Machine-learning estimates, not calculations

At the ML-estimated r²SCAN+rVV10 level, LaZn5(10-10) on top of GaSe(0001) (P63/mmc) (remark: this method failed a lab check: work of separation) shows an ideal work of separation of 0.67 J/m2.
According to ML-estimated r²SCAN+rVV10, I41/amd LuVO4(110) on P63mc InN(10-10) has an ideal work of separation of 0.98 J/m2.